These calculated values have been blurred a little, so none is exact

Calculations on Y substituting for Al as a nearest neighbour of a single Al vacancy in α-Al2O3 in R-3c with approximate HSE06 (remark: Y_Al–v_Al(+1) can rearrange into a lower defect; the host may rearrange around Y_Al–v_Al(+1); Y_Al–v_Al can rearrange into a lower defect; the host may rearrange around v_Al(+1); v_Al can rearrange into a lower defect) yield a fixed-charge binding energy for Y_Al(0) + v_Al(+1) → Y_Al–v_Al(+1) of 0.86 eV.